Estimates for ideal, clean interfaces

cubic SrZrO3(110)/Ge(100) junction / ML-estimated r²SCAN+rVV10 / work of separation W_sep 1.13 J m⁻²
Zr5Te4(110)/NiSb(10-10) junction / ML-estimated r²SCAN+rVV10 / work of separation W_sep 1.03 J m⁻²
Li(100)/PdCoO2(01-15) junction / ML-estimated r²SCAN+rVV10 / work of separation W_sep 3.67 J m⁻²
Ti(10-10)/hexagonal BN(0001) junction / ML-estimated r²SCAN+rVV10 (remark: this method failed a lab check: work of separation) / work of separation W_sep 0.83 J m⁻²
P-3m1 Ta2C(0001) on C2/c SrAl4O7(100) / ML-estimated r²SCAN+rVV10 (remark: this method failed a lab check: work of separation) / work of separation W_sep 1.84 J m⁻²
Nb2AlC(0001)/CoGe(001) junction / ML-estimated r²SCAN+rVV10 / work of separation W_sep 4.58 J m⁻²
Pm-3m ScRh3(111) on Fm-3m Al(100) / ML-estimated r²SCAN+rVV10 / work of separation W_sep 4.26 J m⁻²
InTe(100)/Cd(10-11) junction / ML-estimated r²SCAN+rVV10 / work of separation W_sep 0.76 J m⁻²
Ti(0001) on ZrO2(111) (baddeleyite structure) / ML-estimated r²SCAN+rVV10 (remark: this method failed a lab check: a work of adhesion's change between two substrates) / work of separation W_sep 2.8 J m⁻²
YP(100)/Mg2SiO4(101) junction / ML-estimated r²SCAN+rVV10 (remark: this method failed a lab check: work of separation) / work of separation W_sep 1.26 J m⁻²
Pm-3n Nb3Pt(110) on I41/amd Mo2N(001) / ML-estimated r²SCAN+rVV10 / work of separation W_sep 4.26 J m⁻²
TbMg(100)/LaZn5(0001) junction / ML-estimated r²SCAN+rVV10 / work of separation W_sep 2.65 J m⁻²